Task: estimate the ML-r2SCAN result for tetragonal BiPd4MgAs2 [P4/mmm].
Answer: ⟨ε_2^inter⟩ (800–2500 nm) 36.6